Output of a DFT surrogate for materials that may not exist.

| Formula | Symmetry | Case | Method | Result |
|---|---|---|---|---|
| Li3Mg2Ni2RuO8 | Cmm2 | - | ML-r2SCAN+rVV10 | m_h 2.71 mₑ |
| GeSeTe | I212121 | (110) surface | ML-r2SCAN+rVV10 | valence band maximum below the vacuum level 5.48 eV |